Neural-network predictions for materials that may not exist (not calculations).

We ran ML-DFT-r2SCAN on an isolated Co solute atom in cubic Au (Fm3̄m) and found that its solution energy relative to the elemental solute is 0.64 eV.
We ran ML-DFT-r2SCAN on crystalline Re₃Zn in contact with amorphous HfO₂, interfacial oxygen 4.5 nm⁻² (remark: a learned potential made the glass) and found that its unrelaxed work of separation is 2.09 J/m².
When the (0001) trigonal Fe₃Co₁₀Au₂ surface (P3m1) is calculated with ML-DFT-r2SCAN, the E_ads(O) from r2SCAN is 2.18 eV.
We ran ML-DFT-r2SCAN on Th3P4-type La₃Se₄ and found that its Drude plasma frequency is 2.04 eV.
When amorphous gallium-germanium-arsenic-selenium (6 at.% Ga, 9 at.% Ge, 29 at.% As and 56 at.% Se) is calculated with ML-DFT-r2SCAN (remark: a learned potential made the glass), the dielectric constant κ (static) is 11.1.
We ran ML-DFT-r2SCAN on monoclinic Ca₃Mg₆As₂Rh₆O₂₃ (C2/c) and found that its compression modulus is 144 GPa.
We ran ML-r²SCAN with HSE06 band edges on ScRh₃ deposited on Si(001) (remark: this method failed a lab check) and found that its ΦBn is 0.50 eV.
We ran ML-r²SCAN+rVV10 on the (010) monoclinic Hg₅Cd₁₂SnTe₆S₁₂ surface (Cm) and found that its surface formation energy is 0.37 J/m².